These calculated values have been blurred a little, so none is exact

| compound | symmetry | case | method | remark | result |
|---|---|---|---|---|---|
| gallium(III) arsenide (GaAs) | - | As-site Te paired with the Ga vacancy | approximate DFT-HSE06 | v_Ga can rearrange into a lower defect | Eb ((Te_As–V_Ga)[2−] from Te_As[+] + V_Ga[3−], positive = bound) 1.62 eV |
| diamond cubic Si | Fd-3m | C on Si's site next to Te on Si's site | approximate DFT-HSE06 | - | Eb ((C_Si–Te_Si)[+] from C_Si[0] + Te_Si[+], positive = bound) 0.78 eV |
| ordered Hf₀.₅Zr₀.₅O₂ | Pc, no. 7 | Hf-site La paired with Hf-site Ta, alloy in an ordered configuration | approximate DFT-HSE06 | - | Eb ((La_Hf–Ta_Hf)[2−] from La_Hf[−] + Ta_Hf[−], positive = bound) -0.03 eV |
| monoclinic hafnium dioxide | P2₁/c, no. 14 | Hf-site Al paired with H at an interstitial site | approximate DFT-HSE06 | - | Eb ((Al_Hf–Hᵢ)[0] from Al_Hf[−] + Hᵢ[+], positive = bound) 0.93 eV |
| zinc(II) oxide (ZnO) | - | Zn-site Ag paired with Zn-site Ga | approximate DFT-HSE06 | - | Eb (EF at the CBM, positive = bound) 0.47 eV |
| aluminium nitride (AlN) | - | Al-site Be paired with Al-site Mg | approximate DFT-HSE06 | - | Eb (EF at the VBM, positive = bound) 0.46 eV |
| theta-aluminium oxide | - | aluminum–oxygen divacancy | approximate DFT-HSE06 | - | Eb ((V_Al–V_O)[2+] from V_Al[0] + V_O[2+], positive = bound) 2.01 eV |
| gallium(III) nitride (GaN) | - | N-site C paired with Ga-site Mn | approximate DFT-HSE06 | - | Eb ((C_N–Mn_Ga)[2−] from C_N[−] + Mn_Ga[−], positive = bound) -0.89 eV |
| bixbyite indium sesquioxide | Ia3̄, no. 206 | O-site C paired with the O vacancy | approximate DFT-HSE06 | - | Eb ((C_O–V_O)[0] from C_O[2+] + V_O[+] + 3 e⁻, positive = bound) 1.66 eV |
| 4H-carborundum | P6₃mc, no. 186 | Si vacancy paired with H at an interstitial site | approximate DFT-HSE06 | v_Si–H_i can rearrange into a lower defect; v_Si can rearrange into a lower defect | Eb (neutral defects, positive = bound) 5.03 eV |
| β-gallia | - | Ga-site Hf paired with Ga-site Si | approximate DFT-HSE06 | - | Eb (EF at the CBM, positive = bound) -0.33 eV |
| hexagonal La2O3 | P-3m1 | interstitial H next to interstitial O | approximate DFT-HSE06 | - | Eb ((Hᵢ–Oᵢ)[−] from Hᵢ[+] + Oᵢ[2−], positive = bound) 1.25 eV |
| sinoite (disilicon dinitride oxide) | - | O-on-N antisite defect paired with the N vacancy | approximate DFT-HSE06 | v_N(0) can rearrange into a lower defect; v_N can rearrange into a lower defect | Eb (neutral defects, positive = bound) 3.44 eV |
| h-boron nitride | P6₃/mmc, no. 194 | B-site C paired with B-site C | approximate DFT-HSE06 | - | Eb ((C_B–C_B)[0] from C_B[0] + C_B[0], positive = bound) 0.09 eV |
| tetragonal rutile stannic oxide | - | O-site F paired with Sn-site Zn | approximate DFT-HSE06 | - | Eb ((F_O–Zn_Sn)[0] from F_O[+] + Zn_Sn[−], positive = bound) 1.08 eV |